We used a machine-learned model to estimate what the named method would give for every value below; these are not calculations or measurements. Some random noise has been added.

For ThO2(110) (fluorite type) covered first with a sheet density of 1.4e15 N atoms per cm² and then with Ga(010) (remark: not checked against measurements), the film-substrate work of separation (including relaxation, with the impurity remaining on the surface where it is more stable) at the ML-predicted r²SCAN level of theory is about 0.38 J/m².
The ML-predicted r2SCAN+rVV10 prediction for the work of separation after relaxation of the Rh(111)/Si-ended La2SiO5(010) (X1 oxyorthosilicate type) junction incorporating B at an areal density of 11.3 nm^-2 (remark: this method failed a lab check: a work of adhesion's change between two substrates) is 1.5 J/m².
For V(110) deposited over 9.6 Cl atoms per square nanometre on LaInO3(100) (orthorhombic perovskite type) (remark: not checked against measurements), the interfacial work of separation (both surfaces relaxed, impurity retained by the one that binds it more strongly) at the ML-predicted r²SCAN level of theory is 0.4 J/m².
For an interface holding 0.90 ML of Ti between TiAl(101) and La2SiO5(-101) (X1 oxyorthosilicate type) (remark: not checked against measurements), ML-predicted r²SCAN gives the work of separation (relaxed, with the impurity staying on whichever surface gives the lower energy) as 1.2 J/m².
According to ML-predicted r²SCAN, the impurity-modified work of separation for Ag(001) on NbSi2(11-21) (C40 type) with a sheet density of 1.3e15 N atoms per cm² between them (remark: not checked against measurements) equals about 0.6 J/m².
Within ML-predicted r2SCAN+rVV10, the relaxed work of separation (cost per unit area of detaching the film, with the impurity on the more favourable face) for Ta(110) on TiB(101) (FeB type) with an amount of C equivalent to 0.22 ML trapped beneath the film (remark: this method has passed no lab check, and failed one on pairs that react) comes to 4.93 J/m².
The value we adopt for the ML-predicted r²SCAN interfacial work of separation (both surfaces relaxed, impurity retained by the one that binds it more strongly) of an interface holding 2.6e14 atoms/cm² of Zr between Mo(110) and ScPO4(100) (zircon type) (remark: not checked against measurements) is 0.7 J/m².
With the ML-predicted r2SCAN+rVV10 functional, the work of separation for a film of In(101) on MoB2(10-14) (rhombohedral MoB2 type) with S at 0.40 monolayer coverage at the interface (remark: this method has passed no lab check, and failed one on pairs that react) works out to 1.12 J/m².
The ML-predicted r2SCAN+rVV10 functional places the relaxed interfacial work of separation for the Au(111)/HfO2(-111) (baddeleyite structure) stack with 9.2e14 atoms/cm² of Cl between the layers (remark: this method failed a lab check: a work of adhesion's change between two substrates) at about 0.5 J/m².
For the Al(111)/HfO2(101) (tetragonal zirconia structure) junction incorporating 0.43 ML of N (remark: this method failed a lab check: a work of adhesion's change between two substrates), ML-predicted r2SCAN+rVV10 gives the work of separation as about 2.0 J/m².
For reference, the ML-predicted r²SCAN work of separation (relaxed separated slabs minus the joined interface, per unit area, with the impurity on its preferred side) for RuO2(110) (rutile type) coated with Ni(111), with B impurities at 2.6e14 cm⁻² at the boundary (remark: not checked against measurements) is about 1.8 J/m².
The value we adopt for the ML-predicted r²SCAN work of adhesion (energy per area to part the interface into relaxed surfaces, leaving the impurity where the energy is lower) of the Al(111)-on-HfC(110) (rock salt type) interface carrying an amount of P equivalent to 0.36 ML (remark: not checked against measurements) is 1.5 J/m².
What does ML-predicted r²SCAN give for the interfacial work of separation of the Cu(001)-on-TiO2-ended BaTiO3(001) (cubic perovskite type) interface carrying 1.3e15 atoms/cm² of F (remark: not checked against measurements)? 1.36 J/m².
For an overlayer of Cr(110) on Y2O3(110) (bixbyite type) with Mn impurities at 8.8e14 cm⁻² at the buried interface (remark: this method failed a lab check: a work of adhesion's change between two substrates), ML-predicted r2SCAN+rVV10 gives the relaxed separation energy per unit area as 2.5 J/m².
The table lists the ML-predicted r²SCAN relaxed interfacial work of separation for Cu(111) deposited over 6.3 atoms of H per square nanometre on MoSi-ended Mo3Si(001) (A15 type) (remark: not checked against measurements) as 1.99 J/m².
Evaluating the relaxed work of adhesion for an interface holding C at an areal density of 12.3 nm^-2 between Zn(0001) and Ga2O3(100) (β-gallia structure) (remark: this method failed a lab check: a work of adhesion's change between two substrates) with ML-predicted r2SCAN+rVV10 gives 0.42 J/m².
For Ce(001)/TaSi2(10-11) (C40 type) with 9.0 atoms/nm² of O between film and substrate (remark: not checked against measurements), the ML-predicted r²SCAN relaxed separation work (lower of the values for leaving the impurity on the film or on the substrate) is 1.1 J/m².
